# Values estimated by a neural network for materials that may not exist

When Ag(PF6)2 (P-1) is calculated with ML-r2SCAN+rVV10, the elastic constant (C33) is 37 GPa. When Sr5Cu2Ti (I4/mcm, tetragonal) is calculated with ML-DFT-r2SCAN, the highest plasma frequency is 1.74 eV. We ran ML-DFT-r2SCAN on TiNb2Zn9Sb2 (C2/m, monoclinic) and found that its unscreened plasma energy of free electrons is 3.09 eV. When CuHgCdTe3 (C2/m, monoclinic) is calculated with ML-r2SCAN+rVV10, the formation energy with spin-orbit coupling is -0.16 eV/atom. We ran ML-r2SCAN+U on Zn2O3F (Amm2, orthorhombic) (temp. 300 K) and found that its tunnelling percent of conductivity is 5.8. We ran ML-DFT-r2SCAN on Gd8Tl (Fmmm, orthorhombic) and found that its reflectance (450 nm) is 48.2 %. When Lu3Mo2AlSi2 (Cmcm, orthorhombic) is calculated with ML-DFT-r2SCAN, the cohesive energy is 5.20 eV/atom. We ran ML-DFT-r2SCAN on C12H13GaV2O4 (P21) and found that its r2SCAN gap without the coupling is 2.45 eV.